Estimates, from a fitted model

Columns: ML-estimated band gap [eV]; ML-estimated temperature of fusion [kelvins]; ML-estimated average atomic volume [Å³ per atom]
Cr₂As₂O₇, 2.8 1500 12.1
Sr₀.₁₅Ba₅.₈₅Er₂Ge₄O₁₇ [#194], 5.0 2000 16.1
Na₇H₄C₉S₉O₁₀, 3.5 550 14.9
Sn0.13Ge0.87Se, 1.1 780 24
Ag₂La₂GeS₆, 2.4 1400 23
TiO1.3S0.7, 1.4 1700 13.9
KN2.98S0.02, 4.8 600 16.8
AgGaSe₁.₆S₀.₄ [#122], 2.0 1100 24